Crystal  Functional  Remark  ε(0)
non-crystalline 54.6Ta2O5–31.9MgO–13.4Al2O3 (mol%)  ML-r2SCAN  a learned potential made the glass  15.3
non-crystalline 59.2HfO2–25.4La2O3–15.5Al2O3 (mol%)  ML-r2SCAN  a learned potential made the glass  19.3
non-crystalline Mg33Te67  ML-r2SCAN  a learned potential made the glass  17.6
non-crystalline 66.2SiO2–26.6B2O3–3.2Al2O3–3.9ZrO2 (mol%)  ML-r2SCAN  a learned potential made the glass  3.93
non-crystalline Sb19Ge15Se66  ML-r2SCAN  a learned potential made the glass  14.1
amorphous In62Zn26As12 oxide  ML-r2SCAN  a learned potential made the glass  14.8
non-crystalline Si0.84B0.16O1.083N0.558  ML-r2SCAN  a learned potential made the glass  4.97
amorphous Si40Fe38N22 at 2.464 g/cm³  ML-r2SCAN  a learned potential made the glass  15.2
amorphous Se oxynitride with 18% N  ML-r2SCAN  a learned potential made the glass  9.9
non-crystalline 78La2O3–22K2O (mol%)  ML-r2SCAN  a learned potential made the glass  21.9
non-crystalline B21Sb10Bi51Se18  ML-r2SCAN  a learned potential made the glass  29.3
non-crystalline 52.3ZnO–16.3In2O3–31.4HfO2 (mol%)  ML-r2SCAN  a learned potential made the glass  16.3
amorphous Cu69Ga31 oxide  ML-r2SCAN  a learned potential made the glass  12.8
amorphous Si62B21Al17 oxynitride with 47% N  ML-r2SCAN  a learned potential made the glass  6.22
non-crystalline 34.1In2O3–24.6Al2O3–41.3ZnO (mol%)  ML-r2SCAN  a learned potential made the glass  12.9
non-crystalline 47.4Ga2O3–28.1Lu2O3–24.6HfO2 (mol%)  ML-r2SCAN  a learned potential made the glass  13.7
non-crystalline Hf0.76Mg0.2Al0.04O1.145N0.423  ML-r2SCAN  a learned potential made the glass  20.2
non-crystalline La0.46Sr0.33Hf0.21O0.69N0.5  ML-r2SCAN  a learned potential made the glass  21.4
non-crystalline 33.6Al2O3–47.3CaO–19.1P2O5 (mol%)  ML-r2SCAN  a learned potential made the glass  8.1
non-crystalline 35.1Ta2O5–45.9TiO2–18.9SiO2 (mol%)  ML-r2SCAN  a learned potential made the glass  17.8
non-crystalline Zr0.51Zn0.49O0.604N0.604  ML-r2SCAN  a learned potential made the glass  23.4
non-crystalline 48.1Y2O3–35.6TiO2–16.3SrO (mol%)  ML-r2SCAN  a learned potential made the glass  19.1
amorphous Hf72Te28 oxide  ML-r2SCAN  a learned potential made the glass  17.9
non-crystalline 41.8Y2O3–35.5ZrO2–22.7WO3 (mol%)  ML-r2SCAN  a learned potential made the glass  19.5